Surrogate-model predictions

According to ML-estimated r2SCAN+rVV10, NbTe2 (20-1) [C2/m] on NdGa2 (0001) [P6/mmm] has a work of interfacial separation of 1.73 J m⁻². According to ML-estimated r2SCAN+rVV10, Ta (100) [Im-3m] on SrMoO4 (112) [I41/a] (remark: this method failed a lab check: work of separation) has a work of interfacial separation of 2.19 J m⁻². At the ML-estimated r2SCAN+rVV10 level, Y (0001) on LaAlO3 (10−10) (remark: this method failed a lab check: a work of adhesion's change between two substrates) shows a work of separation (WoS) of 1.91 J m⁻². According to ML-estimated r2SCAN+rVV10, I4/mcm Mo5Ge3(110) on Fm-3m NbC(100) has a work of interfacial separation of 2.58 J m⁻². According to ML-estimated r2SCAN+rVV10, TaSi2 (0001) [P6422] on MgB9N (0001) [R-3m] (remark: this method failed a lab check: work of separation) has a work of interfacial separation of 3.37 J m⁻². At the ML-estimated r2SCAN+rVV10 level, Mo2C (101) [Pbcn] on MoB2 (10-11) [R-3m] shows a work of interfacial separation of 5.25 J m⁻². At the ML-estimated r2SCAN+rVV10 level, NbGe2 (10-10) [P6222] on AlF3 (10-14) [R-3c] (remark: this method failed a lab check: work of separation) shows a work of interfacial separation of 1.06 J m⁻². At the ML-estimated r2SCAN+rVV10 level, TiSi2 (111) [Fddd] on ZnAs (010) [Pbca] (remark: this method failed a lab check: work of separation) shows a work of interfacial separation of 1.34 J m⁻².